# Values estimated by a neural network for possibly hypothetical materials

formula  symmetry  case  theory  remark  result
Li2TaNbO6  R3  -  ML-DFT (r2SCAN)  -  average linear thermal expansion coefficient at 300 K 12.1 ppm/°C
Mg on a H-terminated diamond (110) substrate  -  -  ML-DFT (r2SCAN)  -  interfacial energy γ -0.16 J m-2
Co4 Nb3 Zn1  R-3m  (11-20)-oriented surface  ML-RPBE  -  RPBE adsorption energy of CO -1.99 eV
Pm-3m FeCo(110) on R-3m RbDyO2(10-14)  -  -  ML-r²SCAN+rVV10  this method failed a lab check  work of separation per unit area 1.04 J m-2
As27 Ca1 Ga25 Sn1  R3m  (11-20)-oriented surface  ML-DFT (r2SCAN)  -  DFT-r2SCAN adsorption energy of atomic hydrogen 0.25 eV
P42/nmc Zn3P2(001) on Pm-3m SrZrO3(100)  -  -  ML-r²SCAN+rVV10  this method failed a lab check  work of separation per unit area 1.08 J m-2
CuCoOS  P21/m  -  ML-DFT (r2SCAN)  -  E_form -0.57 eV per atom
Ga1 Hf5 Sb3  P6_3/mcm  neutral vacancy on the Hf sublattice, under hafnium-rich conditions  ML-r²SCAN+rVV10  -  formation enthalpy 1.27 eV
Ag1 B1 Ge1 P5 Rb3 Si1  P3m1  -  ML-r²SCAN+rVV10  -  K_0 39.8 GPa
Mg1 O6 Pd1 Pt2  Cmmm  Pm replacing Pd  ML-hybrid DFT (HSE06)  further charges may be stable; 4f levels left out  donor level (+/0) above E_v 1.76 eV
F5 Ga1 Hf1  C2/c  -  ML-DFT (r2SCAN)  -  electron effective mass m* 1.88 m₀
Si20.9Al15.7O59.6N3.8 glass  -  -  ML-r²SCAN+rVV10  a learned potential made the glass  Young's modulus E 98 GPa
Hf1 Li2 Mn1 O4  P4_1  (120)-oriented surface, from the bulk band edges  ML-hybrid DFT (HSE06)  -  ionisation energy 4.96 eV
Cl8 Li6 Mg1  P6_3/mmc  -  ML-DFT (r2SCAN)  -  optical dielectric constant calculated with r2SCAN 2.71
Co2 Ga1 Sc2  Immm  -  ML-DFT (r2SCAN)  -  plasma energy 3.20 eV
Ba3 Ga1 Ge3  Imm2  -  ML-DFT (r2SCAN)  -  bulk resistivity at room temperature 122 μΩ-cm